Estimates for ideal, clean interfaces

At the ML-r²SCAN+rVV10 level, P6$_{3}$/mmc Ru(0001)/C2/m TaSb$_{2}$(10$\bar{1}$) shows a work per unit area to separate the interface into two free surfaces of 2.6 J/m2.

According to ML-r²SCAN+rVV10, P-6m2 ZrTe(11-20) on R-3m TlErS2(0001) (remark: this method failed a lab check: work of separation) has a work per unit area to separate the interface into two free surfaces of 0.8 J/m2.